Compound & Functional & Remark & Conduction-band offset (second layer minus the first layer) [eV] \\
\hline
Ga0.375In0.625As/InP, strained to Cd0.125Mg0.875Se (001) & ML-HSE06+SOC & this method failed a lab check & 0.39 \\
In0.3125Ga0.6875As0.375Sb0.625/Al0.9375Ga0.0625As0.4375Sb0.5625 on AlSb(001) & ML-HSE06+SOC & this method failed a lab check & 0.66 \\
AlP0.375As0.625/Al0.6875In0.3125As, strained to AlAs (001) & ML-HSE06+SOC & this method failed a lab check & 0.29 \\
Al0.625Ga0.375Sb/In0.5Al0.5As0.75Sb0.25 on In0.75Al0.25As(001) & ML-HSE06+SOC & this method failed a lab check & -0.54 \\
In0.0625Al0.9375Sb/GaSb on InAs(110) & ML-HSE06+SOC & this method failed a lab check & -0.30 \\
AlP0.1875Sb0.8125/Al0.5625Ga0.4375Sb on InAs(001) & ML-HSE06+SOC & this method failed a lab check & 0.22 \\
GaSb0.25As0.75/AlSb0.125As0.875, strained to GaAs (110) & ML-HSE06+SOC & this method failed a lab check & -0.10 \\
Ga0.5625In0.4375P/Ga0.4375Al0.5625As, strained to GaAs (001) & ML-HSE06+SOC & this method failed a lab check & 0.15 \\
Mg0.1875Zn0.8125O/Mg0.125Cd0.125Zn0.75O on GaN(10−10) & ML-HSE06+SOC & this method failed a lab check & -0.38 \\
AlSb/Al0.6875Ga0.3125P0.875Sb0.125, strained to GaAs (001) & ML-HSE06+SOC & this method failed a lab check & 0.00 \\
In0.3125Ga0.6875As0.4375P0.5625/In0.125Al0.375Ga0.5As0.8125P0.1875, strained to In0.375Al0.625As (001) & ML-HSE06+SOC & this method failed a lab check & 0.30 \\
Al0.1875In0.8125P/GaAs, strained to In0.82Al0.18As (001) & ML-HSE06+SOC & this method failed a lab check & -0.40 \\